Task: estimate the ML-r2SCAN+rVV10 result for an Au (111) coating on Nb2O5 (110) (remark: this method failed a lab check).
Answer: contact angle θ 117 degrees

Q: What does ML-DFT (r2SCAN) give for HoTaO4 [I41/amd]?
A: The minimal lattice thermal conductivity (k_min) is 0.95 W/(m K).

Task: estimate the ML-DFT (r2SCAN) result for Y4Ru3Sc12 [Pmm2].
Answer: DOS(E_F) 0.98 per eV per atom

Q: What does ML-r2SCAN+U and HSE06 give for In2MnF4 [I4/mmm]?
A: The birefringence Δn is 0.032.

Q: What does ML-r2SCAN+rVV10 give for Ca4AgI5 [C2/m]?
A: The n-type DOS effective mass is 1.24 m₀.

Task: estimate the ML-DFT (r2SCAN) result for GeSb2Se4 [R-3m].
Answer: non-SOC r2SCAN band gap 0.28 eV

Q: What does ML-DFT (r2SCAN) give for ZnCo3 [I4/mmm]?
A: The best-axis ρλ is 7.8 ×10⁻¹⁶ Ω m².

Q: What does ML-r2SCAN+rVV10 with HSE06 band edges give for a film of Ru (0001) [P63/mmc] on BaAl2O4 (0001) [P6322] (remark: this method failed a lab check)?
A: The p-type Schottky barrier is 3.73 eV.

Task: estimate the ML-r2SCAN+rVV10 with HSE06 band edges result for Fm-3m NaF(100) on C2/c SrGeO3(10-1).
Answer: conduction band offset ΔE_c (positive if lower in SrGeO3) 2.30 eV

Task: estimate the ML-r2SCAN+rVV10 result for Ce2AsPt2 [R-3m].
Answer: v_F,rms 1.77 ×10⁵ m/s

Task: estimate the ML-DFT (r2SCAN) result for Cu4Zr3Si2 [P-62m].
Answer: centroid of the phonon DOS 202 cm⁻¹

Task: estimate the ML-DFT (r2SCAN) result for Ti4Sb2AsP [P-3m1].
Answer: intensity reflection coefficient at 450 nm 47.1 %

Task: estimate the ML-r2SCAN+rVV10 and r2SCAN result for Ca4OBr6 [P63mc].
Answer: maximum longitudinal piezoelectric stress coefficient 0.12 C/m²

Task: estimate the ML-DFT (r2SCAN) result for the (110) surface of Pd2NbBi [P4/mmm].
Answer: isotropic surface stress f (tensile positive) 1.95 N/m

Task: estimate the ML-DFT (r2SCAN) result for Hf2Rh3La [P6/mmm].
Answer: vibrational free energy at 298 K -49 meV per atom

Task: estimate the ML-DFT (r2SCAN) result for Li3Gd5Sc2O12 [P63/mmc].
Answer: B/G ratio 2.25